Estimates from a network trained on simulations (not first-principles results)

| crystal | method | remark | Φ_Bn [eV] |
|---|---|---|---|
| Mg2Au on Si(110) | ML-r²SCAN with HSE06 band edges | this method failed a lab check | 0.6 |